Note: every value here is a machine-learned estimate of the named method's result; none was calculated or measured. Some random noise has been added.

For the Cu(111)/Zr-ended ZrB2(0001) (aluminium diboride structure) interface with 8.2 atoms of F per square nanometre (remark: this method has passed no lab check, and failed one on pairs that react), we find the ML-predicted r2SCAN+rVV10 relaxed work of separation to be about 0.74 J/m2.
In this work, the relaxed separation work for Cd(0001) on TiO2-ended cubic perovskite-type BaTiO3(001) with 7.4 atoms/nm² of O between them (remark: this method failed a lab check: a work of adhesion's change between two substrates) at the ML-predicted r2SCAN+rVV10 level is 0.9 J/m².
Density functional theory with ML-predicted r2SCAN+rVV10 puts the interfacial work of separation for the Ag(001)/In2O3(0001) (corundum structure) interface after the addition of 11.5 Cl atoms per square nanometre (remark: this method failed a lab check: a work of adhesion's change between two substrates) at 0.4 J/m2.
ML-predicted r2SCAN+rVV10 interfacial work of separation for the Mo(110)/Pd-ended PdCoO2(0001) (delafossite structure) junction incorporating 4.4e14 atoms/cm² of Zr (remark: this method has passed no lab check, and failed one on pairs that react): 3.2 J/m².
We report the ML-predicted r2SCAN+rVV10 relaxed work of separation for the Mo(110)/HfO2(111) (baddeleyite structure) junction incorporating 2.1 O atoms per square nanometre (remark: this method failed a lab check: a work of adhesion's change between two substrates) as about 1.7 J/m².
In ML-predicted r2SCAN+rVV10, the work of separation after relaxation associated with Pd(001) on NbN(001) (rock salt structure) with Cl at 6.2 atoms per nm² trapped beneath the film (remark: this method has passed no lab check, and failed one on pairs that react) is 0.9 J/m2.
For the Au(111)/C40-type TaSi2(10-11) boundary decorated with C at a dose of 1.8e14 cm^-2 (remark: this method has passed no lab check, and failed one on pairs that react), ML-predicted r2SCAN+rVV10 gives the relaxed interfacial work of separation as 2.5 J/m2.
The table lists the ML-predicted r2SCAN relaxed work of separation for rock salt-type TaN(110) covered first with 1/3 ML of Ti and then with W(110) (remark: not checked against measurements) as about 4.0 J/m2.
Modelling Al(111) on HfC(110) (rock salt structure) with Mg at 10.4 atoms per nm² between them (remark: not checked against measurements) with ML-predicted r2SCAN, one finds that the relaxed separation work is 1.6 J/m².
In the case of the Au(001)/lithium metasilicate-type Li2SiO3(100) junction incorporating H at a coverage of 0.58 ML (remark: not checked against measurements), the relaxed adhesion energy (work per area to split the interface, minimized over which surface keeps the impurity) from ML-predicted r2SCAN is 0.3 J/m².
